Estimated by a model fitted to DFT

{"formula": "4H-CSi", "case": "I–Co defect pair (I_C–Co_i)", "xc": "estimated HSE06", "pairing energy for Fermi energy at the conduction band edge (energy cost of separating the pair) [eV]": 0.82}
{"formula": "diamond cubic Si", "sg": "Fd-3m", "case": "Te on Si's site next to interstitial vanadium (V, which isn't a vacancy)", "xc": "estimated HSE06", "pairing energy for Te_Si⁺ + vanadium_i⁺ -> (Te_Si–vanadium_i)²⁺ (energy cost of separating the pair) [eV]": 0.34}
{"formula": "rhombohedral AlLaO3", "sg": "R-3c", "case": "W–Zn defect pair (W_Al–Zn_Al)", "xc": "ML-estimated HSE06", "pairing energy for neutral defects (energy cost of separating the pair) [eV]": 4.11}
{"formula": "zinc-blende AsGa", "case": "S–Co defect pair (S_As–Co_i)", "xc": "ML-estimated HSE06", "pairing energy for S_As⁺ + Co_i⁺ + 2 e⁻ -> (S_As–Co_i)⁰ (energy cost of separating the pair) [eV]": 0.02}
{"formula": "wurtzite GaN", "case": "Ta–vacancy defect pair (Ta_Ga–Va_N)", "xc": "ML-estimated HSE06", "pairing energy for Ta_Ga⁰ + Va_N⁰ -> (Ta_Ga–Va_N)⁰ (energy cost of separating the pair) [eV]": 2.11}
{"formula": "monoclinic ZrO2", "sg": "P21/c", "case": "Ga on O's site next to N on O's site", "xc": "ML-HSE06", "pairing energy for Fermi energy at mid-gap (energy cost of separating the pair) [eV]": 2.14}
{"formula": "α-Al2O3", "case": "F–Te defect pair (F_O–Te_O)", "xc": "ML-HSE06", "pairing energy for F_O⁺ + Te_O⁺ -> (F_O–Te_O)²⁺ (energy cost of separating the pair) [eV]": 0.08}
{"formula": "rutile TiO2", "sg": "P42/mnm", "case": "Br on O's site next to a vacancy of O", "xc": "surrogate HSE06", "pairing energy for neutral defects (energy cost of separating the pair) [eV]": 0.18}
{"formula": "zinc-blende ZnS", "sg": "F-43m", "case": "As on S's site next to Si on Zn's site", "xc": "ML-estimated HSE06", "pairing energy for neutral defects (energy cost of separating the pair) [eV]": 2.35}
{"formula": "monoclinic GaInO4Zn", "sg": "P2/m", "case": "Be–Fe defect pair (Be_In–Fe_In), an ordered alloy", "xc": "ML-estimated HSE06", "pairing energy for Fermi energy at mid-gap (energy cost of separating the pair) [eV]": 0.04}
{"formula": "2H-WS2", "sg": "P63/mmc", "case": "N on S's site next to interstitial Na", "xc": "surrogate HSE06", "pairing energy for Fermi energy at mid-gap (energy cost of separating the pair) [eV]": 0.77}
{"formula": "cassiterite (O2Sn)", "case": "Zn–Li defect pair (Zn_Sn–Li_i)", "xc": "ML-predicted HSE06", "pairing energy for Zn_Sn⁻ + Li_i⁺ -> (Zn_Sn–Li_i)⁰ (energy cost of separating the pair) [eV]": 1.04}
{"formula": "zinc-blende GaP", "sg": "F-43m", "case": "interstitial K next to interstitial Li", "xc": "ML-predicted HSE06", "pairing energy for K_i⁺ + Li_i⁺ -> (K_i–Li_i)²⁺ (energy cost of separating the pair) [eV]": -0.26}
{"formula": "monoclinic HfO2", "sg": "P21/c", "case": "Li on Hf's site next to interstitial H", "xc": "ML-HSE06", "pairing energy for Li_Hf³⁻ + H_i⁻ -> (Li_Hf–H_i)⁴⁻ (energy cost of separating the pair) [eV]": -0.28}
{"formula": "c-In2O3", "case": "Zn–vacancy defect pair (Zn_In–Va_In)", "xc": "ML-HSE06", "pairing energy for Zn_In⁺ + Va_In⁺ -> (Zn_In–Va_In)²⁺ (energy cost of separating the pair) [eV]": 1.36}
{"formula": "CaF2", "sg": "Fm-3m", "case": "Hf on Ca's site next to P on Ca's site", "xc": "estimated HSE06", "pairing energy for Hf_Ca²⁺ + P_Ca³⁺ -> (Hf_Ca–P_Ca)⁵⁺ (energy cost of separating the pair) [eV]": -1.07}
{"formula": "cubic AsB", "sg": "F-43m", "case": "O–Si defect pair (O_As–Si_B)", "xc": "ML-estimated HSE06", "pairing energy for O_As⁰ + Si_B⁺ -> (O_As–Si_B)⁺ (energy cost of separating the pair) [eV]": 0.89}
{"formula": "zinc-blende ZnSe", "sg": "F-43m", "case": "Mg on Zn's site next to interstitial Cu", "xc": "ML-HSE06", "pairing energy for Mg_Zn⁰ + Cu_i⁺ -> (Mg_Zn–Cu_i)⁺ (energy cost of separating the pair) [eV]": 0.15}
{"formula": "2H-MoS2", "sg": "P63/mmc", "case": "I–Ni defect pair (I_S–Ni_i)", "xc": "ML-estimated HSE06", "pairing energy for I_S⁺ + Ni_i⁺ -> (I_S–Ni_i)²⁺ (energy cost of separating the pair) [eV]": -0.58}
{"formula": "w-AlN", "case": "In–Si defect pair (In_Al–Si_Al)", "xc": "ML-predicted HSE06", "pairing energy for In_Al⁰ + Si_Al⁻ -> (In_Al–Si_Al)⁻ (energy cost of separating the pair) [eV]": 0.47}
{"formula": "ZrSiO4", "sg": "I41/amd", "case": "Li on Si's site next to Ta on Si's site", "xc": "ML-estimated HSE06", "pairing energy for Li_Si³⁻ + Ta_Si⁻ -> (Li_Si–Ta_Si)⁴⁻ (energy cost of separating the pair) [eV]": -0.47}
{"formula": "diamond-cubic Ge", "sg": "Fd-3m", "case": "Be–Bi defect pair (Be_Ge–Bi_Ge)", "xc": "ML-estimated HSE06", "pairing energy for Be_Ge²⁻ + Bi_Ge⁺ -> (Be_Ge–Bi_Ge)⁻ (energy cost of separating the pair) [eV]": 0.83}
{"formula": "α-quartz SiO2", "sg": "P3221", "case": "Cd on Si's site next to I on O's site", "xc": "ML-estimated HSE06", "pairing energy for Cd_Si²⁻ + I_O⁺ -> (Cd_Si–I_O)⁻ (energy cost of separating the pair) [eV]": 3.14}
{"formula": "C", "sg": "Fd-3m", "case": "Ge on C's site next to interstitial Fe", "xc": "estimated HSE06", "pairing energy for Ge_C⁰ + Fe_i⁻ -> (Ge_C–Fe_i)⁻ (energy cost of separating the pair) [eV]": 0.84}